# Predictions of a model fitted to DFT for possibly hypothetical materials (not simulated directly)

Calculations on Cs7Rb7Te15S2 in Pmc2_1, orthorhombic (at T = 300 K) with ML-r²SCAN+rVV10 yield a lattice thermal conductivity without isotope scattering of 0.264 W/(m K).

With ML-r²SCAN+rVV10, we obtain for K22RbSm7Sn2Sb16 in P-1 (at 300 K) a lattice thermal conductivity without isotope scattering of 0.48 W/(m K).

Calculations on YLaTe2S2 in P3m1, trigonal (temperature: 300) with ML-r2SCAN meta-GGA yield a r2SCAN-BTE orientationally averaged lattice thermal conductivity at 300 K in the isotopically pure limit of 1.91 W/(m K).

Calculations on LiIn9GaCo3O20 in P-1, triclinic (temperature: 300) with ML-r2SCAN meta-GGA yield a r2SCAN-BTE orientationally averaged lattice thermal conductivity at 300 K in the isotopically pure limit of 8.1 W/(m K).

With ML-r2SCAN meta-GGA, we obtain for B6O3N4 in Fdd2, orthorhombic (at T = 300 K) a lattice thermal conductivity without isotope scattering of 25.0 W/(m K).

With ML-r²SCAN+U, we obtain for Fe5Ag2Rh3S3O22 in C222 (at 300 K) a lattice thermal conductivity without isotope scattering of 2.33 W/(m K).

Calculations on CuCrZrS4 in Cm, monoclinic (at T = 300 K) with ML-r2SCAN meta-GGA yield a lattice thermal conductivity without isotope scattering of 3.5 W/(m K).

With ML-r2SCAN meta-GGA, we obtain for Ag2GeTeO6 in R3, rhombohedral a r2SCAN-BTE orientationally averaged lattice thermal conductivity at 300 K in the isotopically pure limit of 2.27 W/(m K).

With ML-r²SCAN+U, we obtain for MnNbO4 in Pmmn, orthorhombic (at T = 300 K) a lattice thermal conductivity without isotope scattering of 8.9 W/(m K).

Calculations on Tl2PtO3 in Pnma with ML-r2SCAN meta-GGA yield a r2SCAN-BTE orientationally averaged lattice thermal conductivity at 300 K in the isotopically pure limit of 1.34 W/(m K).

With ML-r2SCAN meta-GGA, we obtain for Dy4Si3S12 in P2_1/c, monoclinic a r2SCAN-BTE orientationally averaged lattice thermal conductivity at 300 K in the isotopically pure limit of 0.83 W/(m K).

Calculations on BiSbTe2Se2 in Cm, monoclinic (at T = 300 K) with ML-r²SCAN+rVV10 yield a lattice thermal conductivity without isotope scattering of 1.31 W/(m K).

With ML-r2SCAN meta-GGA, we obtain for Si4ON4H2 in Cmc2_1, orthorhombic (at T = 300 K) a lattice thermal conductivity without isotope scattering of 34 W/(m K).

With ML-r2SCAN meta-GGA, we obtain for yttrium indium oxide in Pnma, orthorhombic (at T = 300 K) a lattice thermal conductivity without isotope scattering of 2.28 W/(m K).

Calculations on AgBe2GaTe4 in I-42m, tetragonal with ML-r2SCAN meta-GGA yield a r2SCAN-BTE orientationally averaged lattice thermal conductivity at 300 K in the isotopically pure limit of 7.0 W/(m K).

Calculations on InGa3P4 in P-43m (at 300 K) with ML-r2SCAN meta-GGA yield a lattice thermal conductivity without isotope scattering of 61 W/(m K).